Surrogate-model predictions

Within ML-HSE06, a nearest-neighbor pair of zinc on the gallium site and substitutional lanthanum on the gallium sublattice in zinc-blende GaP (remark: shallow levels aren't counted) is found to have a thermodynamic charge transition level (0/-1) from the valence band of 0.13 eV.
A complex of an iron atom occupying a gallium site and tantalum in place of one gallium atom in wurtzite GaN [P63mc] was studied in estimated HSE06, where its binding energy (positive if they attract) (Fe_Ga(-1) + Ta_Ga(+1) → Fe_Ga–Ta_Ga(0)) equals 0.92 eV.